Estimated by a model fitted to DFT

At the surrogate r²SCAN+rVV10 level, Ag(111) on top of ilmenite-type MgTiO3(10−14) (remark: this method failed a lab check: a work of adhesion's change between two substrates) shows a work of separation of 0.7 J/m².
According to surrogate r²SCAN+rVV10, hexagonal NbSi2(10-11) with an orthorhombic Mo2C(010) overlayer has a work of separation of 4.29 J/m².
At the surrogate r²SCAN+rVV10 level, P-62m TaN(10-10) on Pnnm FeP2(010) (remark: this method failed a lab check: work of separation) shows a work of separation of 2.81 J/m².
At the surrogate r²SCAN+rVV10 level, CrB-type NiB(010) with a D03-ordered Fe3Al(110) overlayer shows a work of separation of 3.83 J/m².